Estimated by a model fitted to DFT

Within ML-predicted r2SCAN+rVV10, a hexagonal MoN(101̄0)/B1 KI(100) stack (remark: this method failed a lab check: work of separation) is found to have a W_sep of 0.47 J/m².
Cu(111) on NbSi2(0001) (C40 structure) was studied in ML-predicted r2SCAN+rVV10 (remark: this method has passed no lab check, and failed one on pairs that react), where its W_sep equals 3.32 J/m².
Within ML-predicted r2SCAN+rVV10, a rhombohedral CuAlO₂(011̄2)/orthorhombic SrHfO₃(001) stack is found to have a W_sep of 1.65 J/m².
a 1T-PtTe₂(0001)/hexagonal Mg(101̄0) stack was studied in ML-predicted r2SCAN+rVV10, where its W_sep equals 0.91 J/m².